Estimates from a network trained on simulations for possibly hypothetical materials.

SrMgBi2 in I4/mmm by ML-r2SCAN+rVV10 => interband ε2 (0.75 eV) 5.2
Pd8Ag2Ge in C2/m by ML-r²SCAN => interband ε2 (0.75 eV) 63
Sr2Y3In2Ga3Rh5 in Cmmm by ML-r²SCAN => interband ε2 (0.75 eV) 42.2
NbRhPtGa in I-4m2 by ML-r²SCAN => interband ε2 (0.75 eV) 34.8
SmCr9Si4 in I4/mcm by ML-r²SCAN => interband ε2 (0.75 eV) 40.7
PdIr3Ga4 in P4/mmm by ML-r²SCAN => interband ε2 (0.75 eV) 32.5
LaMg6Pd2Au2 in Pm-3m by ML-r²SCAN => interband ε2 (0.75 eV) 65
Ti2C (dititanium carbide) in P-3m1 by ML-r²SCAN => interband ε2 (0.75 eV) 35.7
PtAgNi2 in Fm-3m by ML-r²SCAN => interband ε2 (0.75 eV) 56
ordered BaGa1.5In0.5Ge2 in P4mm by ML-r²SCAN => interband ε2 (0.75 eV) 24.1
Ca5Y2Hf4Ga4Sn4 in I4/mmm by ML-r²SCAN => interband ε2 (0.75 eV) 22.2
Ga3Sb in I4/mmm by ML-r²SCAN => interband ε2 (0.75 eV) 81
YPt3Zn in I4mm by ML-r²SCAN => interband ε2 (0.75 eV) 39.2
SrIn5 in I4/mcm by ML-r²SCAN => interband ε2 (0.75 eV) 53
TiNiRuRh in F-43m by ML-r²SCAN => interband ε2 (0.75 eV) 66
Zr2Ir5Ga in Pbam by ML-r²SCAN => interband ε2 (0.75 eV) 38.0